Estimated by a model fitted to DFT

## alpha-Al2O3 [R-3c], complex of the Fe_Al substitutional defect and substitutional C on the Al site at nearest-neighbour separation
estimated HSE06 results
neutral-state association energy: 1.79 eV

## monoclinic HfO2, N interstitial next to an extra N atom between lattice sites
estimated HSE06 results
remark: shallow levels aren't counted
energy of the 0/-2 transition above the valence band top: 3.18 eV

## wurtzite GaN, In_Ga-Ni_i pair
estimated HSE06 results
binding energy of the neutral pair: 0.11 eV